Surrogate-model predictions

compound	symmetry	system	theory	result
diamond cubic Si	Fd-3m	nearest-neighbor pair of a Fe interstitial and a Bi atom occupying a Si site	estimated HSE06	binding energy when E_F lies at the valence band's top -0.37 eV
wurtzite AlN	P63mc	complex of Cd on the Al site and a Zr_Al substitution	ML-estimated HSE06	binding energy evaluated at mid-gap 0.64 eV